# Estimates from a network trained on simulations for materials that may not exist

Q: What does ML-HSE06 + SOC give for a Zn0.4375Cd0.5625Se/Zn0.4375Cd0.0625Mg0.5Se heterostructure on a (110) InP substrate (remark: this method failed a lab check)?
A: The electron barrier from the first layer into the second is 0.57 eV.

Task: estimate the ML-HSE06 + SOC result for an AlAs0.9375P0.0625/AlAs0.1875P0.8125 heterostructure on a (001) AlP substrate (remark: this method failed a lab check).
Answer: electron barrier from the first layer into the second -0.09 eV

Q: What does ML-HSE06 + SOC give for In0.375Al0.625P/In0.875Al0.125As0.4375P0.5625 on InP(110) (remark: this method failed a lab check)?
A: The electron barrier from the first layer into the second is -0.26 eV.

Task: estimate the ML-HSE06 + SOC result for a ZnS/In0.125Ga0.875As heterostructure on a (001) ZnS substrate (remark: this method failed a lab check).
Answer: electron barrier from the first layer into the second -0.39 eV